Machine-learning estimates, not calculations

Si on Hf's site next to interstitial Be in monoclinic HfO2 in P21/c was studied in estimated HSE06, where its association energy (Si_Hf (q = -1) + Be_i (q = 0) → (Si_Hf-Be_i) (q = -1), positive means attraction) equals 1.63 eV.
F on O's site next to Fe on Zr's site in HfZrO4 in Pc (an ordered alloy) was studied in ML-estimated HSE06, where its association energy (F_O (q = +1) + Fe_Zr (q = +1) → (F_O-Fe_Zr) (q = +2), positive means attraction) equals -0.05 eV.
Within ML-predicted HSE06, interstitial Mn next to interstitial Na in C in Fd-3m is found to have an association energy (neutral pair from neutral constituents, positive means attraction) of 2.55 eV.
Within ML-estimated HSE06, As on the O site complexed with Mg on the Zr site in monoclinic ZrO2 in P21/c, #14 (remark: shallow levels aren't counted) is found to have a (3+/+) charge transition level above the VBM of 2.42 eV.
Within ML-HSE06, Hf on the Sn site complexed with S on the O site in tetragonal rutile SnO2 is found to have an association energy (Hf_Sn (q = 0) + S_O (q = 0) → (Hf_Sn-S_O) (q = 0), positive means attraction) of -0.13 eV.
Cr interstitial migration in rutile GeO2 in P42/mnm, #136 (charge state +3) was studied in surrogate r2SCAN, where its migration barrier equals 1.73 eV.
Migration of the Mn_Sc–V_Sc pair in bixbyite Sc2O3 in Ia-3, #206 (charge state -4) was studied in surrogate HSE06, where its migration barrier equals 2.28 eV.
Within ML-r2SCAN, Mo migration by the interstitial mechanism in CdTe in F-43m (zinc-blende, charge +1) is found to have a migration barrier of 0.85 eV.
Within surrogate HSE06, Sn on the Ga site complexed with Ta on the Ga site in GaP is found to have an association energy (Sn_Ga (q = +1) + Ta_Ga (q = +1) → (Sn_Ga-Ta_Ga) (q = +2), positive means attraction) of -0.26 eV.
Within ML-estimated r2SCAN, Si interstitial migration in ZnTe (charge state +4) is found to have a migration barrier of 1.52 eV.
Within surrogate HSE06, a substitutional F dopant complexed with C in an interstitial position in Ge is found to have an association energy (EF at the CBM, positive means attraction) of 2.61 eV.
Within ML-HSE06, Na on the Si site complexed with F in an interstitial position in zinc-blende SiGe (an ordered alloy) (remark: shallow levels aren't counted) is found to have a (0/2−) charge transition level above the VBM of 0.59 eV.